RbTbTe3Zn [Cmcm], at a temperature of 300 K by ML-r2SCAN+rVV10 => frequency below which heat is carried (50%) 31.8 cm-1
SrMg2Ga2Te6 [I4/m], at 300 K by ML-r²SCAN => frequency below which heat is carried (50%) 25.1 cm-1
AsBa3Sb2 [P-62m], at a temperature of 300 K by ML-r2SCAN+rVV10 => frequency below which heat is carried (50%) 33.6 cm-1
Lu4N2Se3 [C2/m], at 300 K by ML-r²SCAN => frequency below which heat is carried (50%) 51.9 cm-1
ClFNi [Pmn21], at a temperature of 300 K by ML-r²SCAN => frequency below which heat is carried (50%) 82.3 cm-1
CuO4ScZn [P312], at a temperature of 300 K by ML-r²SCAN => frequency below which heat is carried (50%) 60.9 cm-1
MgRu2Te5 [P21/c], at 300 K by ML-r2SCAN+rVV10 => frequency below which heat is carried (50%) 48.1 cm-1
ordered Ba1.5Sr0.5BPd2C3O12 [P222], at a temperature of 300 K by ML-r²SCAN => frequency below which heat is carried (50%) 39.8 cm-1
BGd14Ge7Mg8NaO45 [Cc], at a temperature of 300 K by ML-r²SCAN => frequency below which heat is carried (50%) 46.6 cm-1
lanthanum fluorosulfide [P-6m2], at a temperature of 300 K by ML-r²SCAN => frequency below which heat is carried (50%) 75.3 cm-1
SrNi2(PO4)2·2H2O [C2/m], at 300 K by ML-r2SCAN+rVV10 => frequency below which heat is carried (50%) 63.8 cm-1
Nd6O12Sb4Te3 [Fd-3m], at a temperature of 300 K by ML-r²SCAN => frequency below which heat is carried (50%) 34.8 cm-1
Ba6SSe2Te3 [C2/m], at a temperature of 300 K by ML-r2SCAN+rVV10 => frequency below which heat is carried (50%) 39.8 cm-1
Mn3S2Te [Fdd2], at a temperature of 300 K by ML-r2SCAN+rVV10 => frequency below which heat is carried (50%) 29.5 cm-1
SrHPO3·H2O [P21/c], at a temperature of 300 K by ML-r²SCAN => frequency below which heat is carried (50%) 47.5 cm-1
strontium pyroniobate [Ima2], at a temperature of 300 K by ML-r2SCAN+U => frequency below which heat is carried (50%) 79.3 cm-1
Ba2SrO2Br2 [C2/m], at 300 K by ML-r2SCAN+rVV10 => frequency below which heat is carried (50%) 42.2 cm-1
O8Ra2Si3 [P21], at a temperature of 300 K by ML-r²SCAN => frequency below which heat is carried (50%) 42.6 cm-1
Bi9O26Si6 [P1], at a temperature of 300 K by ML-r²SCAN => frequency below which heat is carried (50%) 31.4 cm-1
GeOSrTe2 [P212121], at a temperature of 300 K by ML-r²SCAN => frequency below which heat is carried (50%) 29.8 cm-1
β-NiO4U, at a temperature of 300 K by ML-r2SCAN+U => frequency below which heat is carried (50%) 64.5 cm-1
CaGeO6Zn [P-31c], at a temperature of 300 K by ML-r²SCAN => frequency below which heat is carried (50%) 75.5 cm-1
barium hydroxychloride [Pbcm], at a temperature of 300 K by ML-r²SCAN => frequency below which heat is carried (50%) 41.8 cm-1
K2BSO4F3 [P-1], at 300 K by ML-r²SCAN => frequency below which heat is carried (50%) 44.9 cm-1
BeO8SrW2 [R-3], at a temperature of 300 K by ML-r²SCAN => frequency below which heat is carried (50%) 46.4 cm-1
Ge3InN5 [P21], at a temperature of 300 K by ML-r²SCAN => frequency below which heat is carried (50%) 58.4 cm-1
Cl2NaTl [C2/c], at a temperature of 300 K by ML-r2SCAN+rVV10 => frequency below which heat is carried (50%) 26.7 cm-1
Al2O5Sc [Pbam], at a temperature of 300 K by ML-r2SCAN+U => frequency below which heat is carried (50%) 107 cm-1
Be2C2Si [P63mc], at a temperature of 300 K by ML-r²SCAN => frequency below which heat is carried (50%) 191 cm-1
Cr3O8 [Cmmm], at 300 K by ML-r²SCAN => frequency below which heat is carried (50%) 70.4 cm-1
AlBiGa2O6 [C2/c], at a temperature of 300 K by ML-r²SCAN => frequency below which heat is carried (50%) 45.2 cm-1
AuSiF6 [P-1], at 300 K by ML-r2SCAN+rVV10 => frequency below which heat is carried (50%) 48.0 cm-1